Machine-learning estimates for real and hypothetical materials (not calculations).

In–Si–Te glass (14 at.% In, 27 at.% Si and 59 at.% Te); ML-r2SCAN with HSE06's shift (remark: a learned potential made the glass; this method failed a lab check); predicted optical gap E<sub>opt</sub> from Tauc extrapolation: 1.12 eV